| Crystal | Space group | Functional | Remark | Result |
|---|---|---|---|---|
| Sn4PbO10 | P-1, no. 2 | ML-r²SCAN | - | static dielectric constant 13.4 |
| Pm-3m YMg(111) on Pnma GdScO3(110) | - | ML-r²SCAN+rVV10 | this method failed a lab check | ideal work of separation 2.12 J/m2 |
| a-Al2O3/crystalline Hf3NbN4 interface, interfacial oxygen 7 nm⁻² | - | ML-r²SCAN | a learned potential made the glass; this method failed a lab check | effective work function 4.90 eV |
| SbBO3 | C2/c, no. 15 | ML-r²SCAN+rVV10 | - | valence-band hole effective mass 2.30 m₀ |
| Mg3SnSb2Pd6 | P4/mmm, no. 123 | ML-r²SCAN | - | B0 113 GPa |
| Bi8In3RuTa3IrS28 | P1 | ML-HSE | - | predicted band gap 0.88 eV |
| LiZn2BP2O10H2 | C2/c, no. 15 | ML-r²SCAN | - | valence-band hole effective mass 5.8 m₀ |
| Ca2WF8 | P-62m | ML-HSE | - | high-frequency dielectric constant 2.41 |
| RhRuIrV | P3121, no. 152 | ML-r²SCAN | - | unscreened plasma frequency 4.78 eV |
| Ni3GeSe2 | P63/mmc | ML-HSE | - | predicted band gap 0.00 eV |
| bilayer TaSe2 | - | ML-r²SCAN+rVV10 | this method failed a lab check | W_sep 0.359 J/m2 |
| non-crystalline Si0.66W0.2H0.07N0.07 (2.369 g/cm3) | - | ML-r²SCAN+rVV10 | a learned potential made the glass | Young's modulus of elasticity 145 GPa |